A fitted model's guesses:

Task: estimate the ML-DFT (r2SCAN) result for Sc2NbGa4Sn3 (P-4m2).
Answer: states at Fermi level 0.40 per eV per atom

Task: estimate the ML-DFT (r2SCAN) result for MnInPt2 (I4/mcm).
Answer: states at Fermi level 0.31 per eV per atom

Task: estimate the ML-DFT (r2SCAN) result for TiCu6Zn (P-6m2).
Answer: states at Fermi level 0.44 per eV per atom

Task: estimate the ML-DFT (r2SCAN) result for ZrW2N4 (Immm).
Answer: states at Fermi level 0.15 per eV per atom

Task: estimate the ML-DFT (r2SCAN) result for BaCu4P2 (R-3m).
Answer: states at Fermi level 0.23 per eV per atom

Task: estimate the ML-DFT (r2SCAN) result for Ta2CoAu (P4mm).
Answer: states at Fermi level 0.51 per eV per atom

Q: What does ML-DFT (r2SCAN) give for Ba3GaSb2O9 (P-3m1)?
A: The states at Fermi level is 0.06 per eV per atom.

Q: What does ML-DFT (r2SCAN) give for NiBeAs (F-43m)?
A: The states at Fermi level is 0.39 per eV per atom.

Task: estimate the ML-DFT (r2SCAN) result for Zr3Mn2Ni (P4/mmm).
Answer: states at Fermi level 0.8 per eV per atom

Q: What does ML-DFT (r2SCAN) give for Pd6Ag2Ge (P-62m)?
A: The states at Fermi level is 0.37 per eV per atom.

Q: What does ML-DFT (r2SCAN) give for CaCuZn2 (Cmcm)?
A: The states at Fermi level is 0.43 per eV per atom.

Q: What does ML-DFT (r2SCAN) give for CrRh3P4 (P-43m)?
A: The states at Fermi level is 0.41 per eV per atom.